GdB2/CdSe(10-10) contact
functional: ML-r2SCAN meta-GGA
interface energy per unit area: -0.46 J m⁻²

Zr52Ga18Mo15B15 glass (at.%)
functional: ML-r2SCAN meta-GGA
remark: a learned potential made the glass; the modulus is about 15% above a fully relaxed glass's
elastic modulus: 108 GPa

Zr75P25 glass
functional: ML-r2SCAN meta-GGA
remark: a learned potential made the glass
formation energy E_f: -0.71 eV/atom

PtGaSb6 (platinum gallium antimonide) in R-3, No. 148
functional: ML-r2SCAN+rVV10
plasma energy: 4.09 eV